Machine-learning estimates, not calculations

Compound; Space group; Case; Method; Migration barrier [eV]
gallium arsenide GaAs; F-43m; migration of the tungsten interstitial, zinc-blende, q = 0; ML-predicted r²SCAN; 1.38
hafnium oxide HfO2; Pca21; oxygen-vacancy-assisted migration of oxygen-site arsenic, polar orthorhombic, q = +1; ML-estimated r²SCAN; 2.13
beryllium oxide BeO; P63mc; beryllium-vacancy-assisted migration of beryllium-site iron, wurtzite, q = -2; ML-r²SCAN; 2.15
zirconium oxide ZrO2; P42/nmc; migration of the ruthenium interstitial, tetragonal, q = 0; surrogate r²SCAN; 1.79
Ge; Fd-3m; germanium-vacancy-assisted migration of germanium-site fluorine, diamond-cubic, q = +1; ML-estimated HSE; 1.74
BAs; F-43m; Ru migration by the interstitial mechanism, zinc-blende, charge +1; surrogate r²SCAN; 1.92
indium gallium arsenide InGaAs2; P-4m2; arsenic-vacancy-assisted migration of arsenic-site silicon, ordered zinc-blende, q = 0; ML-r²SCAN; 2.36
aluminum arsenide AlAs; F-43m; migration of the tungsten interstitial, zinc-blende, q = +4; ML-predicted HSE; 1.98